{"compound": "MgBe3Te4", "space_group": "#215", "method": "ML-DFT-r2SCAN", "α_V/3 at 300 K [ppm/°C]": 8.1}
{"compound": "MoV2C2", "space_group": "R-3m", "method": "ML-r2SCAN, quasi-harmonic to first order", "r²SCAN orientation-averaged coefficient of linear thermal expansion at 300 K [ppm/°C]": 5.7}
{"compound": "Hf2CuGa3", "space_group": "#8", "method": "ML-DFT-r2SCAN", "α_V/3 at 300 K [ppm/°C]": 10.8}
{"compound": "Mn3Re2Ge4SbN2", "space_group": "#47", "method": "ML-r2SCAN, quasi-harmonic to first order", "r²SCAN orientation-averaged coefficient of linear thermal expansion at 300 K [ppm/°C]": 10.1}
{"compound": "LaPtCu", "space_group": "#194", "method": "ML-r2SCAN, quasi-harmonic to first order", "r²SCAN orientation-averaged coefficient of linear thermal expansion at 300 K [ppm/°C]": 11.5}
{"compound": "SrPtBi", "space_group": "F-43m", "method": "ML-r2SCAN, quasi-harmonic to first order", "r²SCAN orientation-averaged coefficient of linear thermal expansion at 300 K [ppm/°C]": 16.2}
{"compound": "AlY4V3", "space_group": "#194", "method": "ML-DFT-r2SCAN", "α_V/3 at 300 K [ppm/°C]": 10.8}
{"compound": "La2MgBeHg3S8", "space_group": "#1", "method": "ML-DFT-r2SCAN", "α_V/3 at 300 K [ppm/°C]": 9.7}
{"compound": "RbYB2C14", "space_group": "#62", "method": "ML-r2SCAN, quasi-harmonic to first order", "r²SCAN orientation-averaged coefficient of linear thermal expansion at 300 K [ppm/°C]": 5.2}
{"compound": "Hf2TiN3", "space_group": "#164", "method": "ML-r2SCAN, quasi-harmonic to first order", "r²SCAN orientation-averaged coefficient of linear thermal expansion at 300 K [ppm/°C]": 7.0}
{"compound": "MnGe", "space_group": "#17", "method": "ML-DFT-r2SCAN", "α_V/3 at 300 K [ppm/°C]": 22.6}
{"compound": "Ba9Ca3Mo4N16", "space_group": "#4", "method": "ML-r2SCAN, quasi-harmonic to first order", "r²SCAN orientation-averaged coefficient of linear thermal expansion at 300 K [ppm/°C]": 10.6}